Estimated by a model fitted to DFT

3C-SiC in F-43m, nearest-neighbour configuration of substitutional Cl on the C site and S substituting for C by ML-predicted HSE06 (remark: shallow levels aren't counted) => ε(+5/+4) referenced to the valence band edge 0.67 eV
baddeleyite-type HfO2, substitutional W on the Hf site in the first coordination shell of an extra Li atom between lattice sites by ML-predicted HSE06 => binding energy (attraction positive) for W_Hf(0) + Li_i(+1) → W_Hf–Li_i(+1) 0.15 eV